Rough figures, taken from calculations and perturbed at random

[approximate HSE06] α-Al2O3, Si on Al's site next to Zr on Al's site: binding energy with the Fermi level at mid-gap = 0.14 eV